# Machine-learning estimates for materials that may not exist (not simulated directly)

With ML-r2SCAN+rVV10 with HSE06 band edges, we obtain for niobium at the hafnium position in hafnium(IV) selenide (P-3m1, No. 164) (remark: further charges may be stable) a (0/−) CTL above the VBM of 0.87 eV.
Calculations on germanium at the arsenic position in CdNa4As4Se (R3m, No. 160) with ML-r2SCAN with HSE06 band edges (remark: further charges may be stable) yield a (0/−) CTL above the VBM of 0.46 eV.
With ML-DD-RSH-CAM, we obtain for Zn vacancy in ZnAl2Po2S2 (P1) (remark: further charges may be stable) a (0/−) CTL above the VBM of 0.60 eV.
With ML-HSE06 hybrid DFT, we obtain for a sulfur antisite on the zinc site in Zn2SO4 (C2/c, No. 15) (remark: further charges may be stable) a (0/−) CTL above the VBM of 2.66 eV.